{"formula": "(111)-oriented MgHf2Ti surface", "sg": "No. 123", "xc": "ML-r2SCAN", "work function [eV]": 4.13}
{"formula": "Ca2ScPd3", "sg": "P4/mmm", "case": "(113) surface", "xc": "ML-r2SCAN", "work function [eV]": 3.00}
{"formula": "(20-1)-oriented NiV2Se4 surface", "sg": "No. 12", "xc": "ML-r2SCAN", "work function [eV]": 5.11}
{"formula": "ThSi2 (thorium disilicide)", "sg": "No. 65", "case": "(301) slab", "xc": "ML-r²SCAN+rVV10", "work function [eV]": 3.81}